Surrogate-model predictions

According to ML-r²SCAN+rVV10, Fddd TiSi2(010) on P63mc GaN(10-10) (remark: this method failed a lab check: work of separation) has a work of separation of 1.9 J/m².